Estimated by a model fitted to DFT

monoclinic HfO₂ (space group #14), Fe_{Hf}–Ta_{Hf} / ML-HSE06 / binding energy (> 0 is attractive) for (Fe_{Hf}–Ta_{Hf})³⁻ formed from Fe_{Hf}²⁻ + Ta_{Hf}⁻ -0.25 eV
4H-SiC (space group P63mc), Zn on Si's site next to interstitial N / ML-predicted HSE06 / binding energy (> 0 is attractive) for neutral pair from neutral constituents 2.58 eV
monoclinic hafnium zirconium oxide (HfZrO₄) (space group #7), Sc_{Hf}–Nᵢ, alloy with ordered site occupancy / surrogate HSE06 / binding energy (> 0 is attractive) for (Sc_{Hf}–Nᵢ)⁰ formed from Sc_{Hf}⁻ + Nᵢ⁺ 0.45 eV
diamond cubic Si (space group Fd-3m), Pd on Si's site next to Zn on Si's site / ML-estimated HSE06 / binding energy (> 0 is attractive) for p-type limit, EF = Ev 1.55 eV
bixbyite In₂O₃, Fe_{In}–Hᵢ / estimated HSE06 / binding energy (> 0 is attractive) for (Fe_{In}–Hᵢ)²⁺ formed from Fe_{In}⁺ + Hᵢ⁺ -0.18 eV
monoclinic Ga₂O₃, Y_{Ga}–Zn_{Ga} / surrogate HSE06 / binding energy (> 0 is attractive) for EF = Ev + Eg/2 0.07 eV
corundum (Al₂O₃), Sn_{Al}–Kᵢ / ML-predicted HSE06 / binding energy (> 0 is attractive) for (Sn_{Al}–Kᵢ)⁰ formed from Sn_{Al}⁻ + Kᵢ⁺ 0.85 eV
wurtzite GaN (space group P63mc), Se on N's site next to Y on Ga's site / ML-predicted HSE06 / binding energy (> 0 is attractive) for (Se_{N}–Y_{Ga})⁺ formed from Se_{N}⁺ + Y_{Ga}⁰ -0.18 eV